CuFe2InSe4 (I-42m)
functional: ML-r²SCAN+U and PBEsol+U
static dielectric constant: 12.2

Li3Y2USe6 (C2/m)
functional: ML-r²SCAN and r²SCAN+rVV10
static dielectric constant: 18.7

TmIO5 (C2/c)
functional: ML-HSE06
static dielectric constant: 13.1

Sr23ZnNi24O72 (Cm)
functional: ML-r²SCAN+U and HSE06
static dielectric constant: 13.8

NaIn3Cr2O8(OH)6 (R-3m)
functional: ML-r2SCAN
static dielectric constant: 7.9

Cu2PdO4 (Fd-3m)
functional: ML-r²SCANh
static dielectric constant: 13.7

KMg4Ti2P5O13 (R-3c)
functional: ML-r2SCAN
static dielectric constant: 8.3

SrBiAuTe3 (P21/m)
functional: ML-r²SCAN and r²SCAN+rVV10
static dielectric constant: 32.7

Sr3NiOs2O9 (P-3m1)
functional: ML-r²SCAN+U and HSE06
static dielectric constant: 21.0

Mg4TiS5 (C2/m)
functional: ML-r²SCAN+U, with HSE06's ε∞
static dielectric constant: 15.6

barium metatantalate (BaTa2O6) (Pc)
functional: ML-r2SCAN
static dielectric constant: 61.9

RbV(SO4)2 (R-3)
functional: ML-r²SCAN+U and HSE06
static dielectric constant: 6.7

Ta2P4O15 (P21)
functional: ML-r2SCAN
static dielectric constant: 8.1

copper niobium selenide (Cu3NbSe4) (P-43m)
functional: ML-r2SCAN
static dielectric constant: 7.3

PdSiS3 (C2/m)
functional: ML-r²SCAN and r²SCAN+rVV10
static dielectric constant: 7.7

sodium metaplumbate (Na2PbO3) (Cmc21)
functional: ML-r²SCANh
static dielectric constant: 7.5

KNaSnSi3As6 (C2/c)
functional: ML-r²SCANh
static dielectric constant: 13.7

MgZn2S3 (Cc)
functional: ML-HSEsol
static dielectric constant: 7.5

Ba8SbAs7 (P-62m)
functional: ML-r2SCAN
static dielectric constant: 18.8

Hf2ThN4 (Cmcm)
functional: ML-r2SCAN
static dielectric constant: 71

V3Co2Bi5O25 (Pmc21)
functional: ML-r²SCAN+U
static dielectric constant: 16.9

LiNdS2 (R-3m)
functional: ML-r2SCAN
static dielectric constant: 22.2

zinc(II) bromide (ZnBr2) (P-3m1)
functional: ML-r²SCAN+U+rVV10 and HSE06
static dielectric constant: 8.9

Hf15ZrO32 (P1)
functional: ML-r²SCAN and HSE06
static dielectric constant: 18.5